ML estimates for known or invented materials (not simulated directly).

ML-HSE06 predicts that P substituting for O in Na3O3Sb (I-43m) (remark: further charges may be stable) has a (0/+1) CTL above the VBM of 1.6 eV. ML-r²SCAN predicts that amorphous Al32Au26Lu23Zr19 oxide (remark: a learned potential made the glass) has a static dielectric constant of 15. ML-r²SCAN+rVV10 predicts that Cl6SbTlZn (P3) has a predicted band gap of 3.8 eV. ML-r²SCAN predicts that Ni2PuSn2 (P4/nmm) has a formation energy of -0.4 eV/atom. ML-r²SCAN+rVV10 predicts that amorphous 49.3Al2O3-50.7ZnO (mol%) (remark: a learned potential made the glass) has a Young's modulus of elasticity of 127 GPa. ML-r²SCAN predicts that AgFe2 (P-3m1) has a formation energy of 0.2 eV/atom. ML-HSE06 with spin-orbit coupling where it matters, averaged at 300 K, over all directions gives Br3GeTl (P21/m) an avg. m_h* at the HSE06 level of 1.4 mₑ. an ML model of a learned potential predicts that amorphous Si60Al29Sc11 oxide has a ρ of 2.5 g/cm³. ML-HSE06 predicts that interstitial As in GaAsO4 (I-4) (remark: further charges may be stable) has a (0/+1) CTL above the VBM of 5.0 eV. ML-r²SCAN+rVV10 gives C12H13B3O6 (P21/c) an effective mass of electrons of 6 mₑ. ML-r²SCAN+rVV10 predicts that a neutral S vacancy in AcLaSI4 (Cm) (S-rich) has an E_form of 4.2 eV. ML-r²SCAN gives Cs2F12K2SiW (P63/m) a predicted band gap of 1.5 eV. ML-r²SCAN gives S7Sc5TbTe2 (Pmm2) (remark: 4f levels left out) a predicted band gap of 0.7 eV. ML-BEEF-vdW, on RPBE's structures predicts that Co2Ta3Zr (012) (Fmm2) has a H adsorption energy (BEEF-vdW) of -0.9 eV. ML-r²SCAN+rVV10 gives amorphous Mg95Hf5 oxide (remark: a learned potential made the glass) a formation energy of -2.9 eV/atom. ML-r²SCAN and r²SCAN+rVV10 predicts that BiSe3Y (P21/m) has an ε_∞ of 9. ML-r²SCAN gives amorphous 88ZnO-8SiO2-4SnO2 (mol%) (remark: a learned potential made the glass) a static dielectric constant of 12. ML-r²SCAN gives HNaO7S2 (P21/c) a shear elastic modulus of 11 GPa. ML-r²SCAN predicts that CuPdY2 (P21/m) has a plasma frequency of 3.9 eV. ML-r²SCAN predicts that GaHfPt (F-43m) has a shear elastic modulus of 32 GPa. ML-HSE06 predicts that a Se interstitial in N2Se2Te (R-3m) (remark: further charges may be stable) has a (-1/0) CTL above the VBM of 0.7 eV. ML-r²SCAN predicts that a Ni3Ge/InAs (001) stack has an interface energy of 1.0 J/m2. ML-r²SCAN+rVV10 predicts that AlSeBr (P-1) has an effective mass of holes of 1.7 mₑ. ML-r²SCAN with HSE06 band edges gives an As-on-Ge antisite defect in As2GeZn (I-42d) (remark: further charges may be stable) a (0/+1) CTL above the VBM of 0.9 eV.